Machine-learning estimates for known or invented materials (not calculations):

crystal, space group, method, electronic density of states N(EF) with SO coupling [per eV per atom]
Sc₃PtGa₂, "P4/mmm, no. 123", ML-r²SCAN, 0.401